Machine-learning estimates for possibly hypothetical materials.

Rh (111)–bixbyite-type In2O3 (110) interface / ML-r2SCAN+rVV10 with HSE06 band edges / electron barrier 0.09 eV
Tl (0001)–LaAlO3 (11−20) interface / ML-r2SCAN+rVV10 with HSE06 band edges / electron barrier 1.27 eV
Zr (0001)–anatase-type TiO2 (101) interface / ML-r2SCAN+rVV10 with HSE06 band edges / electron barrier 0.04 eV
Al3Sc(111) on ZnO(10−10) (wurtzite structure) / ML-r2SCAN+rVV10 with HSE06 band edges / electron barrier -0.32 eV
CoAl (110)–AlN (11−20) interface / ML-r2SCAN+rVV10 with HSE06 band edges / electron barrier 2.97 eV
Tl (0001)–CaO (110) interface / ML-r2SCAN+rVV10 with HSE06 band edges / electron barrier 2.03 eV
Pb (001)–SnO2 (100) interface / ML-r2SCAN+rVV10 with HSE06 band edges / electron barrier -0.71 eV
Zn (0001)–KMgF3 (110) interface / ML-r2SCAN+rVV10 with HSE06 band edges / electron barrier 3.14 eV
Cd (0001)–AlF3 (11−20) interface / ML-r2SCAN+rVV10 with HSE06 band edges / electron barrier 1.11 eV
Pd (001)–CaWO4 (112) interface / ML-r2SCAN+rVV10 with HSE06 band edges / electron barrier 1.91 eV
Ru(0001) on BaF2(111) (fluorite structure) / ML-r2SCAN+rVV10 with HSE06 band edges / electron barrier 3.39 eV
Ni (111)–BeO (10−10) interface / ML-r2SCAN+rVV10 with HSE06 band edges / electron barrier 5.39 eV